Estimates from a network trained on simulations.

ML-r2SCAN with HSE06 band edges predicts that antisite Zr on the C sublattice (Zr$_\text{C}$) in CaZrC$_{2}$O$_{7}$ in C2 (remark: further charges may be stable) has a trap level E$_{t}$ − E$_{v}$ (1+/0) of 1.53 eV.
ML-r²SCAN gives the (001) surface of CeAg2Ge2 in I4/mmm a vacuum work function of 3.61 eV.